BrGeISr3 [P63]
functional: ML-r2SCAN+rVV10
formation energy from the elements: -1.4 eV/atom